Surrogate-model predictions

crystal	space group	case	method	result
tungstenite (WS$_{2}$)	P6$_{3}$/mmc, hexagonal	$\mathrm{Nb_{W}}$–$\mathrm{Sc_{W}}$ pair	ML-HSE06 hybrid DFT	complex binding energy for neutral defects (positive if bound) -0.21 eV
ferroelectric orthorhombic HfO$_{2}$	-	N atom occupying an O lattice site next to an interstitial vanadium atom	ML-predicted HSE06 hybrid DFT	complex binding energy for ($\mathrm{N_{O}}$–$\mathrm{vanadium_{i}}$)$^{2-}$ from $\mathrm{N_{O}}^{-}$ + $\mathrm{vanadium_{i}}^{-}$ (positive if bound) 0.16 eV
AlN	-	$\mathrm{Fe_{Al}}$–$\mathrm{Ge_{Al}}$ pair	estimated HSE06 hybrid DFT	complex binding energy for ($\mathrm{Fe_{Al}}$–$\mathrm{Ge_{Al}}$)$^{+}$ from $\mathrm{Fe_{Al}}^{0}$ + $\mathrm{Ge_{Al}}^{+}$ (positive if bound) -0.01 eV
anatase TiO$_{2}$	-	$\mathrm{S_{O}}$–$\mathrm{Y_{Ti}}$ pair	surrogate HSE06 hybrid DFT	complex binding energy for ($\mathrm{S_{O}}$–$\mathrm{Y_{Ti}}$)$^{-}$ from $\mathrm{S_{O}}^{0}$ + $\mathrm{Y_{Ti}}^{-}$ (positive if bound) -0.11 eV
4H-SiC	P6$_{3}$mc, hexagonal	$\mathrm{Sn_{Si}}$–$\mathrm{V_{C}}$ pair	surrogate HSE06 hybrid DFT	complex binding energy for ($\mathrm{Sn_{Si}}$–$\mathrm{V_{C}}$)$^{0}$ from $\mathrm{Sn_{Si}}^{0}$ + $\mathrm{V_{C}}^{0}$ (positive if bound) 1.66 eV
A-La$_{2}$O$_{3}$	-	$\mathrm{Lu_{La}}$–$\mathrm{Ti_{La}}$ pair	surrogate HSE06 hybrid DFT	complex binding energy for neutral defects (positive if bound) 0.1 eV
ordered Hf$_{0.5}$Zr$_{0.5}$O$_{2}$	Pc, monoclinic	$\mathrm{Li_{Hf}}$–$\mathrm{S_{O}}$ pair, compositionally ordered alloy	estimated HSE06 hybrid DFT	complex binding energy for neutral defects (positive if bound) 4.42 eV
diamond cubic Si	Fd-3m	C on Si's site next to interstitial Mn	ML-estimated HSE06 hybrid DFT	complex binding energy for ($\mathrm{C_{Si}}$–$\mathrm{Mn_{i}}$)$^{2+}$ from $\mathrm{C_{Si}}^{0}$ + $\mathrm{Mn_{i}}^{2+}$ (positive if bound) -0.09 eV
molybdenite (MoS$_{2}$)	P6$_{3}$/mmc, hexagonal	$\mathrm{Mg_{Mo}}$–$\mathrm{H_{i}}$ pair	ML-predicted HSE06 hybrid DFT	complex binding energy for neutral defects (positive if bound) 1.78 eV
α-Al2O3	R-3c	Hf on Al's site next to interstitial Cr	ML-predicted HSE06 hybrid DFT	complex binding energy for ($\mathrm{Hf_{Al}}$–$\mathrm{Cr_{i}}$)$^{+}$ from $\mathrm{Hf_{Al}}^{+}$ + $\mathrm{Cr_{i}}^{0}$ (positive if bound) 1.03 eV
cubic diamond (C)	-	$\mathrm{Cu_{i}}$–$\mathrm{H_{i}}$ pair	estimated HSE06 hybrid DFT	complex binding energy for ($\mathrm{Cu_{i}}$–$\mathrm{H_{i}}$)$^{2+}$ from $\mathrm{Cu_{i}}^{+}$ + $\mathrm{H_{i}}^{+}$ (positive if bound) -0.75 eV
InP	-	$\mathrm{O_{P}}$–$\mathrm{V_{P}}$ pair	ML-HSE06 hybrid DFT	complex binding energy for ($\mathrm{O_{P}}$–$\mathrm{V_{P}}$)$^{0}$ from $\mathrm{O_{P}}^{+}$ + $\mathrm{V_{P}}^{-}$ (positive if bound) 0.83 eV
rutile SnO$_{2}$	P4$_{2}$/mnm, tetragonal	$\mathrm{Al_{Sn}}$–$\mathrm{Ca_{Sn}}$ pair	ML-estimated HSE06 hybrid DFT	complex binding energy for ($\mathrm{Al_{Sn}}$–$\mathrm{Ca_{Sn}}$)$^{2-}$ from $\mathrm{Al_{Sn}}^{-}$ + $\mathrm{Ca_{Sn}}^{-}$ (positive if bound) 0.26 eV
Ge	-	$\mathrm{Li_{i}}$–$\mathrm{Na_{i}}$ pair	surrogate HSE06 hybrid DFT	complex binding energy for ($\mathrm{Li_{i}}$–$\mathrm{Na_{i}}$)$^{2+}$ from $\mathrm{Li_{i}}^{+}$ + $\mathrm{Na_{i}}^{+}$ (positive if bound) -0.2 eV
monoclinic Ga$_{2}$O$_{3}$	-	$\mathrm{Mo_{Ga}}$–$\mathrm{Sn_{Ga}}$ pair	estimated HSE06 hybrid DFT	complex binding energy for ($\mathrm{Mo_{Ga}}$–$\mathrm{Sn_{Ga}}$)$^{2+}$ from $\mathrm{Mo_{Ga}}^{+}$ + $\mathrm{Sn_{Ga}}^{+}$ (positive if bound) -0.37 eV
sinoite (Si$_{2}$N$_{2}$O)	-	$\mathrm{Al_{Si}}$–$\mathrm{Ge_{Si}}$ pair	surrogate HSE06 hybrid DFT	complex binding energy for ($\mathrm{Al_{Si}}$–$\mathrm{Ge_{Si}}$)$^{-}$ from $\mathrm{Al_{Si}}^{-}$ + $\mathrm{Ge_{Si}}^{0}$ (positive if bound) 0.04 eV
rhombohedral LaAlO$_{3}$	R$\bar{3}$c, rhombohedral	$\mathrm{B_{Al}}$–$\mathrm{Mo_{Al}}$ pair	estimated HSE06 hybrid DFT	complex binding energy for ($\mathrm{B_{Al}}$–$\mathrm{Mo_{Al}}$)$^{2-}$ from $\mathrm{B_{Al}}^{0}$ + $\mathrm{Mo_{Al}}^{-}$ + e⁻ (positive if bound) 0.29 eV
CuAu-I ordered InGaAs2	P-4m2	O on As's site next to W on In's site, an ordered alloy	surrogate HSE06 hybrid DFT	complex binding energy for ($\mathrm{O_{As}}$–$\mathrm{W_{In}}$)$^{2+}$ from $\mathrm{O_{As}}^{+}$ + $\mathrm{W_{In}}^{+}$ (positive if bound) 0.17 eV
ZnO	-	$\mathrm{Nb_{Zn}}$–$\mathrm{Sc_{Zn}}$ pair	ML-HSE06 hybrid DFT	complex binding energy for E$_{F}$ = E$_{v}$ + E$_{g}$/2 (positive if bound) -1.07 eV
argutite (GeO$_{2}$)	-	$\mathrm{C_{O}}$–$\mathrm{S_{O}}$ pair	ML-estimated HSE06 hybrid DFT	complex binding energy for ($\mathrm{C_{O}}$–$\mathrm{S_{O}}$)$^{0}$ from $\mathrm{C_{O}}^{0}$ + $\mathrm{S_{O}}^{0}$ (positive if bound) 1.01 eV
InGaZnO$_{4}$	P2/m, monoclinic	$\mathrm{Cd_{Zn}}$–$\mathrm{Nb_{Ga}}$ pair, compositionally ordered alloy	surrogate HSE06 hybrid DFT	complex binding energy for neutral defects (positive if bound) 0.14 eV
CaF2	Fm-3m	C on Ca's site next to O on F's site	estimated HSE06 hybrid DFT	complex binding energy for ($\mathrm{C_{Ca}}$–$\mathrm{O_{F}}$)$^{2+}$ from $\mathrm{C_{Ca}}^{2+}$ + $\mathrm{O_{F}}^{0}$ (positive if bound) 1.19 eV
wurtzite GaN	P63mc	C on N's site next to Ca on Ga's site	ML-estimated HSE06 hybrid DFT	complex binding energy for ($\mathrm{C_{N}}$–$\mathrm{Ca_{Ga}}$)$^{2-}$ from $\mathrm{C_{N}}^{-}$ + $\mathrm{Ca_{Ga}}^{-}$ (positive if bound) -1.16 eV
alpha-quartz SiO$_{2}$	P3$_{2}$21, trigonal	$\mathrm{Al_{Si}}$–$\mathrm{O_{i}}$ pair	ML-predicted HSE06 hybrid DFT	complex binding energy for neutral defects (positive if bound) 1.67 eV
zinc-blende GaAs	F-43m	F on As's site next to interstitial Cu	ML-HSE06 hybrid DFT	complex binding energy for neutral defects (positive if bound) 0.95 eV
bixbyite In$_{2}$O$_{3}$	Ia$\bar{3}$, cubic	$\mathrm{N_{O}}$–$\mathrm{Cu_{i}}$ pair	ML-predicted HSE06 hybrid DFT	complex binding energy for neutral defects (positive if bound) 1.67 eV
bromellite (BeO)	-	$\mathrm{Si_{Be}}$–$\mathrm{Cl_{i}}$ pair	ML-estimated HSE06 hybrid DFT	complex binding energy for neutral defects (positive if bound) 2.36 eV
hexagonal BN	-	$\mathrm{Ga_{B}}$–$\mathrm{Zr_{B}}$ pair	ML-estimated HSE06 hybrid DFT	complex binding energy for p-type limit, E$_{F}$ = E$_{v}$ (positive if bound) 0.24 eV
AlAs	-	$\mathrm{Fe_{Al}}$–$\mathrm{H_{i}}$ pair	ML-estimated HSE06 hybrid DFT	complex binding energy for ($\mathrm{Fe_{Al}}$–$\mathrm{H_{i}}$)$^{2-}$ from $\mathrm{Fe_{Al}}^{-}$ + $\mathrm{H_{i}}^{-}$ (positive if bound) -0.28 eV
cubic Y$_{2}$O$_{3}$	Ia$\bar{3}$, cubic	$\mathrm{B_{Y}}$–$\mathrm{Sc_{Y}}$ pair	ML-HSE06 hybrid DFT	complex binding energy for neutral defects (positive if bound) 0.27 eV
cuprite (Cu$_{2}$O)	-	$\mathrm{C_{i}}$–$\mathrm{Na_{i}}$ pair	estimated HSE06 hybrid DFT	complex binding energy for ($\mathrm{C_{i}}$–$\mathrm{Na_{i}}$)$^{+}$ from $\mathrm{C_{i}}^{0}$ + $\mathrm{Na_{i}}^{+}$ (positive if bound) 0.5 eV
monoclinic ZrO$_{2}$	P2$_{1}$/c, monoclinic	$\mathrm{F_{O}}$–$\mathrm{Co_{i}}$ pair	ML-HSE06 hybrid DFT	complex binding energy for Fermi level at the host's own trapped hole's level (positive if bound) -0.53 eV